MoFe2S12 [#15], (11-1) facet, from the bulk band edges
functional: ML-DFT (r2SCAN)
electron affinity (EA): 4.50 eV

BaHf(VO4)2 [#12], (001) facet, from the bulk band edges
functional: ML-DFT (r2SCAN)
electron affinity (EA): 1.83 eV

MoSb2O6 [C2221], (011) surface, from the bulk band edges
functional: ML-hybrid DFT (HSE06)
electron affinity (EA): 4.58 eV

Ba2BiNpO6 [#2], (111) facet, from the bulk band edges
functional: ML-DFT (r2SCAN)
electron affinity (EA): 2.49 eV

RbLuMgS3 [#63], (130) facet, from the bulk band edges
functional: ML-r2SCAN+rVV10
electron affinity (EA): 1.80 eV

MgO [F-43m], (110) surface, from the bulk band edges
functional: ML-DFT (r2SCAN)
electron affinity (EA): 1.84 eV

InAl3Sb4 [#215], (110) facet, from the bulk band edges
functional: ML-r2SCAN+rVV10
electron affinity (EA): 3.72 eV

Na4UPaPt3Au3S12 [#1], (01-1) facet, from the bulk band edges
functional: ML-DFT (r2SCAN)
electron affinity (EA): 4.35 eV